* lithium metasilicate-structured Li2SiO3(100)/W(110) interface: ML-r2SCAN+rVV10 (remark: this method failed a lab check) work of interfacial separation per unit area 0.70 J/m^2
* Ta-terminated CuAl2-structured Ta2B(001)/Zn(0001) interface: ML-r2SCAN+rVV10 (remark: this method failed a lab check) work of interfacial separation per unit area 3.36 J/m^2
* rock salt-structured NbN(001)/Zn(0001) interface: ML-r2SCAN+rVV10 (remark: this method failed a lab check) work of interfacial separation per unit area 1.29 J/m^2
* Rh(001) on NiSi2(110) (fluorite structure): ML-r2SCAN+rVV10 (remark: this method failed a lab check) work of interfacial separation per unit area 4.95 J/m^2